compound	symmetry	functional	result
rhombohedral Rh$_2$PtRu$_{14}$Ag$_3$	R3m	ML-DFT (r2SCAN)	plasma frequency 4.90 eV
orthorhombic Ru$_{14}$Fe$_7$Y$_6$	Pna2$_1$	ML-DFT (r2SCAN)	plasma frequency 1.99 eV
monoclinic Mg$_2$NSi	P2$_1$/m	ML-DFT (r2SCAN)	plasma frequency 3.88 eV
tetragonal Pd$_5$Bi$_{13}$CoY$_5$Se$_5$	P$\bar{4}$2m	ML-r²SCAN+rVV10	plasma frequency 3.48 eV
cubic Ru$_3$PaC	Pm$\bar{3}$m	ML-r²SCAN+rVV10	plasma frequency 4.35 eV
tetragonal IrCaSi$_2$P	I4mm	ML-DFT (r2SCAN)	plasma frequency 4.12 eV
hexagonal In$_3$AgMg$_3$Si$_2$	P$\bar{6}$2m	ML-DFT (r2SCAN)	plasma frequency 4.66 eV
orthorhombic In$_7$Sc$_{15}$Si$_{14}$	Pnma	ML-DFT (r2SCAN)	plasma frequency 1.75 eV
monoclinic OsMgY	P2$_1$/c	ML-DFT (r2SCAN)	plasma frequency 2.20 eV
PrRu2Ge2	No. 139	ML-DFT (r2SCAN)	plasma frequency 4.38 eV
hexagonal W$_4$Hg$_3$CuAl$_2$	P6$_3$/mcm	ML-DFT (r2SCAN)	plasma frequency 3.77 eV
rhombohedral Ag$_2$NiP	R3m	ML-DFT (r2SCAN)	plasma frequency 5.43 eV
rhombohedral Sn$_4$AuRh$_2$	R$\bar{3}$m	ML-DFT (r2SCAN)	plasma frequency 5.72 eV
tetragonal Pd$_2$Ir$_2$CuFe	I$\bar{4}$	ML-DFT (r2SCAN)	plasma frequency 3.35 eV
tetragonal MnVAs	P4/nmm	ML-DFT (r2SCAN)	plasma frequency 2.22 eV
rhombohedral Pt$_8$Pd$_{12}$Ag$_3$	R$\bar{3}$m	ML-DFT (r2SCAN)	plasma frequency 4.95 eV
orthorhombic AlAuPr	Pnma	ML-DFT (r2SCAN)	plasma frequency 3.06 eV
monoclinic Au$_2$Cu$_4$Sr$_3$	C2/m	ML-DFT (r2SCAN)	plasma frequency 4.55 eV
Y6Rh2Au	P-1	ML-DFT (r2SCAN)	plasma frequency 1.79 eV
Nb3Mo3B4	Amm2	ML-DFT (r2SCAN)	plasma frequency 4.31 eV
V2CrGe2As4	Fddd	ML-DFT (r2SCAN)	plasma energy in r2SCAN 2.14 eV
rhombohedral Al$_2$AgRh$_4$Sc	R$\bar{3}$m	ML-DFT (r2SCAN)	plasma frequency 4.30 eV
K2Pd3Sn	R-3m	ML-DFT (r2SCAN)	plasma frequency 3.67 eV
orthorhombic GdCeS$_{17}$	Pmmm	ML-DFT (r2SCAN)	plasma frequency 1.03 eV